Estimated by a model fitted to DFT

GaAs(110) on a UO3(110) substrate by ML-r²SCAN+rVV10 -> work of separation 0.97 J m⁻²
LaGa2(10-11) on a ThRh3(100) substrate by ML-r²SCAN+rVV10 -> work of separation 3.9 J m⁻²